Surrogate-model predictions

- sinoite (disilicon dinitride oxide), beryllium-indium pair (Be_Si–In_Si): surrogate HSE06 hybrid DFT pairing energy (positive = bound) for Be_Si^• + In_Si^× -> (Be_Si-In_Si)^• 1.12 eV
- α-gallium nitride, lithium-phosphorus pair (Li_Ga–P_Ga): ML-HSE06 hybrid DFT pairing energy (positive = bound) for Li_Ga′′ + P_Ga^•• -> (Li_Ga-P_Ga)^× 2.12 eV
- 4H-SiC (space group P63mc), S on C's site next to S on Si's site: estimated HSE06 hybrid DFT pairing energy (positive = bound) for neutral pair from neutral constituents 1.82 eV
- ordered Hf0.5Zr0.5O2 (space group Pc), phosphorus-zinc pair (P_Hf–Zn_Hf), ordered alloy structure: surrogate HSE06 hybrid DFT pairing energy (positive = bound) for Fermi energy at mid-gap 0.88 eV